Cu2BeSiTe2O2 (C2, no. 5) | ML-r2SCAN | largest shear d: 6.8 pC/N
scandium hafnium phosphide (ScHf4P2) (P4_2/mnm, no. 136) | ML-r2SCAN | interband ε2 (1.5 eV): 22.3